Machine-learning estimates, not calculations

ML-HSE06 gives the nearest-neighbour configuration of substitutional Mg on the Hf site and one Lu atom in place of a host Hf atom in polar orthorhombic HfO2 (remark: shallow levels aren't counted) a transition level above valence band (0/-1) of 1.01 eV.